Machine-learning estimates, not calculations

With estimated r²SCAN+rVV10, we obtain for the interface between Y(0001) and C54-structured TiSi2(010) (remark: this method has passed no lab check, and failed one on pairs that react) a work of separation W_sep of 3 J m⁻².

With estimated r²SCAN+rVV10, we obtain for the orthorhombic TiGe2(010)/monoclinic ZrS3(001) interface (remark: this method failed a lab check: work of separation) a work of separation W_sep of 0.4 J m⁻².

With estimated r²SCAN+rVV10, we obtain for Pm-3m BaMoO3(100) on Fm-3m Rh(100) a work of separation W_sep of 2.7 J m⁻².

Calculations on I4/mmm Pt2Si(101) on P-62m Pt2Ge(10-11) with estimated r²SCAN+rVV10 yield a work of separation W_sep of 2.9 J m⁻².